Estimates for ideal, clean interfaces

{"compound": "As2Te3(100)/GdGaO3(100) interface", "method": "surrogate r2SCAN+rVV10", "ideal work of separation [J m⁻²]": 0.3}
{"compound": "BaSe3(100)/Li2CeP2(10-11) interface", "method": "surrogate r2SCAN+rVV10", "ideal work of separation [J m⁻²]": 0.8}